Throughout this document, values are a machine-learned model's estimates of what the named functional would produce, not calculations or measurements. Some random noise has been added.

ML-r2SCAN predicts the interface segregation energy (referenced to the dopant inside the semiconductor, negative if the best interface site attracts it) for Os on Si(110) with interstitial Na at the interface (remark: an idealized interface) to be -1.6 eV.
Based on ML-HSE06, the pairwise binding energy for interstitial Ta and the As-on-Te substitution in adjacent positions in the CdTe lattice (remark: all defects neutral) is estimated at about 1.9 eV.
In the case of Au(111) in contact with NbC(110) (rock salt structure) across an interface containing Ti at 2/3 monolayer coverage (remark: this method has passed no lab check, and failed one on pairs that react), the relaxed separation energy per unit area from ML-r2SCAN+rVV10 is 4.35 J/m2.
If you need the interfacial work of separation (both surfaces relaxed, impurity retained by the one that binds it more strongly) for the Cd(0001)/lithium niobate-type LiTaO3(11-20) boundary decorated with a sheet density of 1.1e15 Cr atoms per cm² (remark: not checked against measurements), ML-r2SCAN gives 1.14 J/m2.
In the case of YGa6 on SiGe(110) with the O interstitial at the interface (remark: an idealized interface), the segregation energy (energy change on moving the dopant from inside the semiconductor to its most stable interface site) from ML-r2SCAN is about -1.6 eV.
The ML-HSE06 prediction for the defect binding energy (pair and separate parts all uncharged, positive means bound) of a complex of the S-on-Te substitution and one Sn atom in place of a host Zn atom at nearest-neighbour separation in zinc-blende ZnTe is about 1.0 eV.
If you need the interfacial work of separation for an overlayer of TiAl(101) on olivine-type BeAl2O4(101) with B at a coverage of 0.62 ML at the buried interface (remark: not checked against measurements), ML-r2SCAN gives 1.1 J/m².
The ML-r2SCAN result for the work of separation (relaxed separated slabs minus the joined interface, per unit area, with the impurity on its preferred side) of Cr(110) bonded to Pb-ended PbTiO3(100) (tetragonal perovskite structure) with 1.1e15 F atoms per square centimetre in between (remark: not checked against measurements) is 0.5 J/m2.
